Estimated by a model fitted to DFT

Compound; Case; Functional; E_b (p-type limit, E_F = E_v, energy released on pairing) [eV]
periclase (MgO); complex of a Na atom occupying a Mg lattice site and an As atom occupying an O lattice site; ML-HSE06 hybrid DFT; 2.57